Calculated results with some random noise added

At the approximate DFT-HSE06 level, the F–N complex (F_i–N_O) in bixbyite In2O3 [Ia-3] (remark: N_O–F_i(+3) can rearrange into a lower defect; N_O–F_i(+3) is lower with its parts further apart; N_O–F_i(+1) can rearrange into a lower defect; the host may rearrange around N_O–F_i(+1); N_O–F_i can rearrange into a lower defect) shows a (+/3+) thermodynamic transition level above the valence band edge of 0.82 eV. According to approximate DFT-HSE06, C-site B (B_C) in 3C-SiC [F-43m] has a (0/+) thermodynamic transition level above the valence band edge of 0.48 eV. According to approximate DFT-HSE06, B on Si's site next to a vacancy of O in HfSiO4 [I41/amd] has a (+/2+) thermodynamic transition level above the valence band edge of 0.01 eV. According to approximate DFT-HSE06, the Ge–Cl complex (Ge_Al–Cl_O) in alpha-Al2O3 has a (2−/−) thermodynamic transition level above the valence band edge of 7.25 eV.